Estimated by a model fitted to DFT

GaAs, -2 state of I on the As site paired with a As vacancy, zinc-blende by surrogate r2SCAN → kinetic barrier to long-range diffusion 3 eV
MgO, C in interstitial configuration with charge -2, rock-salt by ML-predicted r2SCAN → migration barrier 2.23 eV
3C-SiC, +1 state of Cu substituting Si and migrating via a Si vacancy by surrogate r2SCAN → long-range migration barrier 4.48 eV
TaN in P-6m2, Pd substituting N and migrating via a N vacancy, WC-type by ML-estimated r2SCAN → migration barrier 4.69 eV
Cu2O, mobile interstitial Co with charge +2, cuprite by ML-HSE06 → energy barrier for diffusion (excluding formation) 0.62 eV
TiN in Fm-3m, interstitial helium diffusion, rock-salt by ML-estimated r2SCAN → migration barrier 0.73 eV
MoS2, diffusing W interstitials in the +1 charge state, bulk 2H by estimated r2SCAN → energy barrier for diffusion (excluding formation) 1.3 eV
Ge in Fd-3m, mobile interstitial F [+1], diamond-cubic by ML-estimated HSE06 → migration barrier 1.53 eV
wurtzite AlN, Mo_Al bound to a nearest-neighbour Al vacancy [-3] by ML-estimated r2SCAN → migration energy 2.91 eV
α-Al2O3, interstitial Si in charge state +2 by ML-predicted HSE06 → migration barrier 2.61 eV
CaF2 in Fm-3m, Pd_int in the +1 charge state, fluorite-type by estimated r2SCAN → kinetic barrier to long-range diffusion 1.68 eV
zinc-blende ZnSe, C on the Se site paired with a Se vacancy in the +2 charge state by ML-estimated HSE06 → migration barrier 1.77 eV
SiO2 in P3221, Cu migration by the interstitial mechanism, α-quartz, charge -1 by surrogate r2SCAN → long-range migration barrier 0.26 eV
GaP, La_Ga with a neighbouring V_Ga in charge state -3, zinc-blende by estimated r2SCAN → kinetic barrier to long-range diffusion 2.44 eV
TiO2 in P42/mnm, vacancy-assisted Ca on Ti sites (with V_Ti) in charge state -6, rutile by surrogate HSE06 → migration barrier 1.96 eV
bixbyite Y2O3, Hf_Y + V_Y complex carrying total charge -2 by ML-HSE06 → diffusion barrier 3.23 eV
Sc2O3 in Ia-3, Cd migration by the interstitial mechanism, bixbyite, charge 0 by surrogate HSE06 → migration barrier 1.02 eV
ZrO2 in P42/nmc, interstitial Au atom in charge state -1, tetragonal by estimated r2SCAN → migration enthalpy 1.37 eV
Rh, Pt_Rh + V_Rh complex, fcc by surrogate r2SCAN → migration barrier 1.92 eV
HfZrO4 in Pc, interstitial Mn, q = +2, ordered ferroelectric by estimated HSE06 → activation energy for migration 2.46 eV
ZnO in P63mc, interstitial Ga atoms [+1], wurtzite by ML-predicted HSE06 → hopping barrier for long-range diffusion 0.77 eV
TiSi2, S_Ti + V_Ti complex, C54 by estimated r2SCAN → migration barrier 3.83 eV